| Formula | Functional | Shortest distance across [Å] |
|---|---|---|
| NiSi$_2$(110) (Fm$\bar{3}$m)/ScNbO$_4$(010) (P2/c) stack | ML-r²SCAN+rVV10 | 1.76 |
| P63/mmc Zn(0001) on I4/mmm Dy2O2Te(103) | ML-r²SCAN+rVV10 | 2.09 |
| YCu$_5$(10$\bar{1}$0) (P6/mmm)/Ba$_2$ZrS$_4$(001) (I4/mmm) stack | ML-r²SCAN+rVV10 | 2.37 |
| F-43m ZnSe(100) on I-42d AgAlSe2(101) | ML-r²SCAN+rVV10 | 2.38 |
| TiO$_2$(112) (I4$_1$/amd)/Cu$_2$O(111) (Pn$\bar{3}$m) stack | ML-r²SCAN+rVV10 | 1.83 |
| Se(10$\bar{1}$0) (P3$_1$21)/AlInAs$_2$(100) (P$\bar{4}$m2) [zincblende (110)] stack | ML-r²SCAN+rVV10 | 2.42 |
| KHoS$_2$(10$\bar{1}$4) (R$\bar{3}$m)/AlInAs$_2$(100) (P$\bar{4}$m2) [zincblende (110)] stack | ML-r²SCAN+rVV10 | 2.37 |
| Pt$_2$Si(112) (I4/mmm)/PbSe(110) (Fm$\bar{3}$m) stack | ML-r²SCAN+rVV10 | 2.48 |
| Rb$_2$HgO$_2$(110) (I4/mmm)/Nb$_2$O$_5$(100) (C2/c) stack | ML-r²SCAN+rVV10 | 2.05 |
| NaHoS$_2$(0001) (R$\bar{3}$m)/BaF$_2$(110) (Fm$\bar{3}$m) stack | ML-r²SCAN+rVV10 | 2.25 |
| FePt(100) (P4/mmm)/GaSb(110) (F$\bar{4}$3m) stack | ML-r²SCAN+rVV10 | 2.50 |
| PtS$_2$(0001) (P$\bar{3}$m1)/Te$_2$O$_5$(001) (P2$_1$) stack | ML-r²SCAN+rVV10 | 2.89 |
| Mg$_3$Sb$_2$(0001) (P$\bar{3}$m1)/HfSiO$_4$(110) (I4$_1$/amd) stack | ML-r²SCAN+rVV10 | 2.02 |
| Co$_2$FeSi(100) (Fm$\bar{3}$m)/LaPd$_3$(111) (Pm$\bar{3}$m) stack | ML-r²SCAN+rVV10 | 2.51 |
| Ag(110) (Fm$\bar{3}$m)/SrN$_6$(011) (Fddd) stack | ML-r²SCAN+rVV10 | 2.42 |
| Bi$_2$Te$_3$(0001) (R$\bar{3}$m)/GaSe(0001) (P$\bar{6}$m2) stack | ML-r²SCAN+rVV10 | 3.75 |
| ZrO$_2$(001) (P4$_2$/nmc)/HfN(100) (Fm$\bar{3}$m) stack | ML-r²SCAN+rVV10 | 2.05 |
| R-3 Mo3Te4(11-20) on P21/c La2Si2O7(011), fit 2 | ML-r²SCAN+rVV10 | 2.28 |
| CaS(100) (Fm$\bar{3}$m)/GeAsSe(001) (Pnna) stack | ML-r²SCAN+rVV10 | 3.30 |
| R3m InSe(0001) on P63/mmc Er(0001) | ML-r²SCAN+rVV10 | 2.70 |
| Cmcm ZrSi2(001) on P63/mmc MoSe2(0001) | ML-r²SCAN+rVV10 | 2.86 |
| CdS(110) (F$\bar{4}$3m)/ZrSiO$_4$(100) (I4$_1$/amd) stack | ML-r²SCAN+rVV10 | 2.30 |
| Fm-3m ScN(100) on I4/mmm WSi2(101) | ML-r²SCAN+rVV10 | 1.79 |
| F-43m CdSe(110) on Fd-3m Ge(110) | ML-r²SCAN+rVV10 | 2.47 |
| P213 CoSi(110) on P21/c ZrO2(111) | ML-r²SCAN+rVV10 | 1.68 |
| P-4m2 InGaAs2(001) [zincblende (100)] on I4/mcm Mo2B(001), fit 2 | ML-r²SCAN+rVV10 | 2.51 |
| LaOBr(001) (P4/nmm)/SrTiO$_3$(110) (Pm$\bar{3}$m) stack | ML-r²SCAN+rVV10 | 2.97 |
| I4/mmm K2MgH4(001) on C2/m As2Te3(100) | ML-r²SCAN+rVV10 | 3.24 |
| RbSmO$_2$(0001) (R$\bar{3}$m)/Sb$_2$Te$_3$(0001) (R$\bar{3}$m) stack | ML-r²SCAN+rVV10 | 3.76 |
| YSi$_2$(001) (I4$_1$/amd)/GdGaO$_3$(100) (Pnma) stack | ML-r²SCAN+rVV10 | 1.71 |
| W$_5$Si$_3$(101) (I4/mcm)/InGaP$_2$(112) (P$\bar{4}$m2) [zincblende (110)] stack, coincidence cell 3 | ML-r²SCAN+rVV10 | 2.32 |
| Ti$_2$AlN(0001) (P6$_3$/mmc)/V$_2$GaC(0001) (P6$_3$/mmc) stack | ML-r²SCAN+rVV10 | 2.58 |